# Output of a DFT surrogate for possibly hypothetical materials (not first-principles results)

ML-r2SCAN meta-GGA run on PtGeSe4 (C2/m, #12) finished: r2SCAN gap without the coupling = 0.68 eV
ML-r2SCAN meta-GGA run on ReGaCl3F4 (P6_3/mcm, #193) finished: r2SCAN gap without the coupling = 2.12 eV